A fitted model's guesses (not first-principles results)

Q: What does ML-r²SCAN give for As<sub>4</sub>Ca<sub>3</sub>Gd<sub>4</sub>O<sub>4</sub>Zn [P-4, no. 81]?
A: The electron effective mass along the c axis is 1.65 m0.

Q: What does ML-r2SCAN+rVV10 shifted to the HSE06 gap give for KN<sub>8</sub>Na<sub>2</sub>Re [P-1, no. 2]?
A: The direct optical absorption coefficient α at λ = 589 nm is 0.0 per μm.